Properties predicted by machine learning (not simulated directly):

orthorhombic Mg₄MnB₆SeS₅ in No. 44 by ML-r2SCAN+rVV10 → estimated bandgap 0.70 eV